Compound; Symmetry; Method; E_f [eV per atom]
KGa2Fe3Si2Ge; C2; ML-PBEsol; -0.16
V8WMo4; Cm; ML-r2SCAN; -0.09
tetragonal Mg₃PtRu₄; P4/mmm; ML-r2SCAN; -0.06
cubic LiNAlSn; F-43m; ML-r²SCAN+rVV10; -0.56
trigonal MgCd₂Be₂Te₅; P-3m1; ML-r²SCAN+rVV10; -0.48
Ba6AuAs; C2/m; ML-r²SCAN+rVV10; -0.57
orthorhombic Ba₃La₅Sc₂Te₁₅Pt₅; Cmcm; ML-r2SCAN; -1.51
Hg2BeTe2Se; Cmc21; ML-HSE06+D3; -0.31